BaLu2O4 (Fd-3m) by ML-r2SCAN+rVV10 => G 34 GPa
Fd-3m TiW(100) [bcc (100)] on Fm-3m Cu(111), fit 4 by ML-r2SCAN+rVV10 (remark: this method failed a lab check) => interfacial work of separation 3.5 J m-2
Hf4Sc2C (I4/mmm) by ML-r2SCAN+rVV10 => plasma energy ħω_p 2.7 eV
KTaO3/LaScO3 on BaHf0.25Ti0.75O3(001) by an ML model of a dielectric-dependent hybrid + spin-orbit coupling (remark: this method failed a lab check) => E_c(LaScO3) - E_c(KTaO3) 2.5 eV
monolayer BiOBr on Ni(111) by ML-r2SCAN+rVV10 with HSE06 band edges (remark: this method failed a lab check) => barrier height Φ_Bn -0.5 eV
MgZn3S4 (Pmc21), (010) surface by ML-RPBE => nitrogen adsorption energy calculated with the RPBE functional 2.3 eV
amorphous In56Sn29Ga15 oxide by ML-r2SCAN+rVV10 (remark: a learned potential made the glass) => energy of formation -1.8 eV atom⁻¹
RaAl2O(BO3)2 (R32), O vacancy by ML-DD-RSH-CAM (remark: further charges may be stable) => (0/1-) defect level above the top of the valence band 8.4 eV
C7H14Br2O3 (Pmn21, #31) by ML-r2SCAN meta-GGA => ε_s 3.8
UAgSr2S5 (Cmc21, #36) by ML-HSE06 hybrid DFT => predicted band gap E_g 1.4 eV
Ag5PtY6 (Cmmm, #65), (131) facet by ML-RPBE => oxygen adsorption energy calculated with the RPBE functional -2.5 eV
SrSnO3/Sr0.5Ba0.5HfO3 interface on Ba0.5Sr0.5Hf0.25Sn0.75O3(001) by an ML model of a dielectric-dependent hybrid + spin-orbit coupling (remark: this method failed a lab check) => E_v(SrSnO3) - E_v(Ba0.5Sr0.5HfO3) -0.2 eV
amorphous 95Al2O3–5Y2O3 (mol%) by ML-r2SCAN+rVV10 (remark: a learned potential made the glass) => mass per unit volume 3.3 g/cm^3
InAg2SbS4 (Pmn21, #31), (010) facet, from the bulk band edges by ML-HSE06 hybrid DFT => VBM depth below vacuum 6.1 eV
ordered YAl0.5Ga0.5C3N6 (P-1, #2), Ag atom occupying an Al lattice site by an ML model of the study of a defect (r2SCAN, against HSE06's band edges, with one trapped carrier's self-interaction removed) (remark: further charges may be stable) => ΔH_f of the defect at E_F = E_VBM + E_g/2 in its most favorable growth limit 2.8 eV
Sr2H14C20N5F5 (P-3m1, #164) by ML-r2SCAN+rVV10 => predicted band gap E_g 1.5 eV
NbLaBaO5 (Pna21, #33) by ML-r2SCANh => ε_s 30
LuNiSO7H3 (Pnma, #62) by ML-r2SCAN+U (remark: without LO-TO splitting) => highest-frequency Γ mode without LO–TO splitting 3775 1/cm
Li2SrGeAs2Se7 (I222, #23) by ML-HSE06 hybrid DFT => heat of formation -0.8 eV atom⁻¹
ordered Sr3In0.875Ga0.125P3 (P-1, #2) by ML-r2SCAN+rVV10 => heat of formation -1.1 eV atom⁻¹
RhCr3Cd2S8 (P4332, #212), (100) facet by an ML model of the study of adsorption in HSE06 (starting from r2SCAN's structures) => HSE06 adsorption energy of H -0.1 eV
KCl(100) covered by Ir(100) by ML-r2SCAN+rVV10 with HSE06 band edges (remark: this method failed a lab check) => barrier height Φ_Bn 2.7 eV
amorphous SiO2/HfO2 stack with an oxide layer whose cations are 50% technetium and 50% zirconium by ML-r2SCAN meta-GGA (remark: a learned potential made the glass; this method failed a lab check; the HfO2 is largely crystalline) => change in threshold voltage -0.20 V
film of CuAu(001) on AlAs(110) by ML-r2SCAN+rVV10 (remark: this method failed a lab check) => interfacial work of separation 1.9 J m-2